titanium tin oxide (TiSn2O6) (Pbcn, orthorhombic), at 300 K by ML-DFT-r2SCAN → constant-volume heat capacity 2.70 MJ/(m³ K)
NaSiNbO5 (P21/c, monoclinic), at 300 K by ML-DFT-r2SCAN → constant-volume heat capacity 2.39 MJ/(m³ K)
Li3NbTe2Se2 (Cmm2), at 300 K by ML-r2SCAN+rVV10 → constant-volume heat capacity 1.26 MJ/(m³ K)
Zn3HfLaAsO5 (C2/c, monoclinic), at 300 K by ML-DFT-r2SCAN → constant-volume heat capacity 2.34 MJ/(m³ K)
lanthanum yttrium indium oxide (LaYIn2O6) (Pmc21, orthorhombic), at 300 K by ML-DFT-r2SCAN → constant-volume heat capacity 2.53 MJ/(m³ K)
NaBaZr2F11 (I4/m), at 300 K by ML-DFT-r2SCAN → constant-volume heat capacity 2.61 MJ/(m³ K)
Au2Mo3Ca9Na10O26 (R32, rhombohedral), at 300 K by ML-DFT-r2SCAN → constant-volume heat capacity 2.48 MJ/(m³ K)
CrSiSe (Pca21, orthorhombic), at 300 K by ML-DFT-r2SCAN → constant-volume heat capacity 2.14 MJ/(m³ K)
CoGeF6 (P-31c, trigonal), at 300 K by ML-r2SCAN+U → constant-volume heat capacity 2.87 MJ/(m³ K)
CaAl2O4 (monocalcium aluminate) (P21, monoclinic), at 300 K by ML-DFT-r2SCAN → constant-volume heat capacity 2.25 MJ/(m³ K)
zinc zirconium fluoride (Zn2ZrF8) (C2/m, monoclinic), at 300 K by ML-DFT-r2SCAN → constant-volume heat capacity 2.77 MJ/(m³ K)
rubidium strontium vanadium oxide (Rb2SrV4O12) (P4/nbm, tetragonal), at 300 K by ML-DFT-r2SCAN → constant-volume heat capacity 1.86 MJ/(m³ K)
Ca2ZnWO6 (P21/c), at 300 K by ML-DFT-r2SCAN → constant-volume heat capacity 2.82 MJ/(m³ K)
HgAl2Se4 (I-4), at 300 K by ML-DFT-r2SCAN → constant-volume heat capacity 1.47 MJ/(m³ K)
CuK6Si2O8 (P-1, triclinic), at 300 K by ML-DFT-r2SCAN → constant-volume heat capacity 1.97 MJ/(m³ K)
rubidium aluminum arsenide (Rb6AlAs3) (P21/m, monoclinic), at 300 K by ML-r2SCAN+rVV10 → constant-volume heat capacity 1.15 MJ/(m³ K)